Formula  Symmetry  Method  Result
RhCoGaAl  F-43m  ML-DFT (r2SCAN)  first (lowest) plasmon energy 19.5 eV
N2CrAs  P4mm  ML-r2SCAN+rVV10  hyperbolic window width 0.323 eV